Neural-network predictions for real and hypothetical materials:

## Mg6SiO8 in Fm-3m, O interstitial
ML-r2SCAN with HSE06 band edges results
remark: further charges may be stable
transition level above valence band (0/-1): 4.6 eV

## ZnW2O7 in P21, interstitial Li
ML-r2SCAN with HSE06 band edges results
remark: further charges may be stable
transition level above valence band (+1/0): 3.5 eV

## Be7SnTe8 in P3m1
ML-r2SCAN+rVV10 results
bulk modulus: 56 GPa

## KRb2SiF7 in P4/mbm
ML-DFT (r2SCAN) results
remark: without LO-TO splitting
top optical phonon: 746 cm⁻¹

## thallium in copper at 750 K
ML-DFT (r2SCAN) results
free energy of segregation to grain boundaries: -0.7 eV

## F-43m CdS(110) on Cmcm Gd3NbO7(111)
ML-r2SCAN+rVV10 results
remark: this method failed a lab check
work of separation: 1.1 J/m²

## Mg4N2S in Pnma
ML-r2SCAN+rVV10 results
shear modulus: 56 GPa

## Sc9SbTe5AsS2 in P4mm
ML-hybrid DFT (HSE06) results
predicted band gap: 0.0 eV

## CaMg3In3Ga15 in Cmmm
ML-DFT (r2SCAN) results
plasma frequency: 5.9 eV

## interface of GaPSb (Sb content 18.75%) with InAlP (In content 81.25%) on a (001) InP substrate
ML-HSE06+SOC results
remark: this method failed a lab check
electron barrier from the first layer into the second: 0.1 eV

## Se (10-10) [P3121]/SiSe2 (010) [Ibam] interface
ML-r2SCAN+rVV10 results
remark: this method failed a lab check
work of separation: 0.2 J/m²

## Y2Mg2Nb2SiC in P-3m1, C and Nb on each other's sites, charge: 0
ML-DFT (r2SCAN) results
energy to exchange two nearby atoms: 4.9 eV

## TiV2Ir in F-43m
ML-DFT (r2SCAN) results
bulk modulus: 214 GPa

## Ge3O3N2 in Cm, As on Ge's site
ML-hybrid DFT (HSE06) results
remark: further charges may be stable
transition level above valence band (+1/0): 3.2 eV

## B24Ga7AlO48 in Cm
ML-DFT (r2SCAN) results
shear modulus: 61 GPa

## Ta5B3 in Cmcm, (110) surface
ML-DFT (r2SCAN) results
surface energy: 3.5 J/m²

## Zn8MoTe7O32 in C2, at 300 kelvin
ML-DFT (r2SCAN) results
isotopically pure lattice thermal conductivity: 4 W/(m K)

## TaAlPbWO8 in R-3
ML-DFT (r2SCAN) results
predicted band gap: 3.1 eV

## ErSi/F-terminated diamond (111)
ML-r2SCAN with HSE06 band edges results
remark: this method failed a lab check; 4f levels left out
electron barrier: 0.5 eV

## Sr2CrFe3 in P63/mmc, neutral Sr-site vacancy, Sr-rich growth conditions
ML-DFT (r2SCAN) results
defect formation energy: 1.3 eV

## Co4Sn in P2, Co and Sn on each other's sites, charge: 0
ML-DFT (r2SCAN) results
energy to exchange two nearby atoms: 0.4 eV

## ZrSiO4 (100) [I41/amd]/RbTmS2 (0001) [R-3m] heterojunction
ML-r2SCAN+rVV10 with HSE06 band edges results
remark: 4f levels left out
valence offset (film less substrate): -5.5 eV

## Ca/Ba-doped HfO2 glass (20 cation % Ca and 3 cation % Ba)
ML-r2SCAN+rVV10 results
remark: a learned potential made the glass
density: 8.1 g/cm³

## AgZnAsS3 in Cc, S-site vacancy
ML-DD-RSH-CAM results
remark: further charges may be stable
transition level above valence band (+1/0): 1.2 eV